Machine-learning estimates, not calculations

surrogate r2SCAN+rVV10 run on ZrTe2 (0001)/Cu2CdSiS4 (110) stack (remark: this method failed a lab check: work of separation) finished: work of separation = 0.24 J/m²
surrogate r2SCAN+rVV10 run on I4/mmm MoSi2(110) on Pm-3m TiIr3(100) finished: work of separation = 5.32 J/m²
surrogate r2SCAN+rVV10 run on AuZn (110)/Er2O2Se (01-11) stack (remark: this method failed a lab check: work of separation) finished: work of separation = 0.97 J/m²
surrogate r2SCAN+rVV10 run on Fm-3m TaC(100) on Pm-3m Cu3Au(100) finished: work of separation = 2.67 J/m²
surrogate r2SCAN+rVV10 run on LaRu2 (110)/La2Hf2O7 (110) stack (remark: this method failed a lab check: work of separation) finished: work of separation = 1.34 J/m²
surrogate r2SCAN+rVV10 run on NdScO3 (001)/FeAs2 (001) stack finished: work of separation = 1.62 J/m²
surrogate r2SCAN+rVV10 run on Ru (10-10)/RbIO3 (11-20) stack (remark: this method failed a lab check: work of separation) finished: work of separation = 1.23 J/m²
surrogate r2SCAN+rVV10 run on P63/mmc Ru(0001) on Pm-3m ZrRu(110) finished: work of separation = 4.7 J/m²
surrogate r2SCAN+rVV10 run on V2AlC (0001)/MgSc2S4 (110) stack (remark: this method failed a lab check: work of separation) finished: work of separation = 2.01 J/m²
surrogate r2SCAN+rVV10 run on CoAl (110)/Os (10-11) stack finished: work of separation = 5.17 J/m²
surrogate r2SCAN+rVV10 run on I41/amd GdVO4(100) on Fm-3m Xe(111) finished: work of separation = 0.16 J/m²
surrogate r2SCAN+rVV10 run on Ge (100)/cubic CsPbBr3 (100) stack finished: work of separation = 0.48 J/m²
surrogate r2SCAN+rVV10 run on YSi (001)/Mg2Sn (111) stack (remark: this method failed a lab check: work of separation) finished: work of separation = 1.29 J/m²
surrogate r2SCAN+rVV10 run on Pm-3m NbRh3(110) on P63/mcm Zr5Ge3(10-10) finished: work of separation = 4.93 J/m²
surrogate r2SCAN+rVV10 run on Pm-3m LaPb3(100) on Pm-3m RuAl(111) finished: work of separation = 3.18 J/m²
surrogate r2SCAN+rVV10 run on Al (111)/Bi2Te3 (0001) stack (remark: this method failed a lab check: work of separation) finished: work of separation = 0.49 J/m²